Estimates, from a fitted model

# ML-estimated E_g [electron volts]; ML-estimated static dielectric constant; ML-estimated maximum zone-centre phonon frequency [cm-1]; ML-estimated bulk modulus [GPa]; ML-estimated hardness H [GPa]
Fe2Ba3SO9 | 2.3, 15.2, 980, 90, 5.1
MgB0.04Mn0.96F6 | 3.5, 5.5, 674, 32, 4.31
BaNaBi5O9 | 2.7, 29.9, 653, 44, 3.17
CsGe0.2Sn1.8Cl5 | 3.8, 18.3, 292, 14, 0.58
In0.1Sn0.9S | 1.1, 42.3, 285, 33, 0.88
Ga1.3Cu0.7Se2.1 | 1.6, 10.8, 257, 62, 3.22
V0.1Cr0.9AgP2S6 | 1.2, 10.3, 641, 29, 1.84
OsS0.2Se1.8 | 1.2, 20.1, 347, 180, 10.8
ZrAgBiSe4 | 0.77, 51, 227, 52, 1.34
CuSbS | 0.9, 15.9, 329, 63, 2.85
ClNbS4 | 1.6, 8.5, 529, 24, 1.86
Cs0.95K0.05DySiS4 | 3.6, 10.1, 556, 26, 2.32
In1.82Ga0.18HgSe4 | 1.4, 13.2, 236, 34, 1.55
EuCdGe0.95Te0.05S4 | 2.5, 11.0, 401, 45, 2.33
Na7Zn3FeSn3S14 | 2.2, 9.3, 379, 36, 1.80
Al7Ag3S12 | 3.5, 7.6, 484, 49, 2.77
BeAsP | 1.3, 11.0, 609, 78, 8.3
P2S3 | 3.1, 7.4, 557, 14, 0.53
BaP2SO8 | 7.6, 7.6, 1254, 44, 3.52
Cs2SiCl6 | 5.6, 5.2, 485, 11, 0.87
KSmSe2 | 3.0, 11.4, 176, 38, 1.55
BeAlTl2S4 | 2.5, 20.1, 630, 35, 1.56
Li2CdSi2S6 | 3.7, 8.1, 575, 37, 2.81
LiAlSn0.05B13.95 | 1.8, 13.7, 1102, 180, 35.0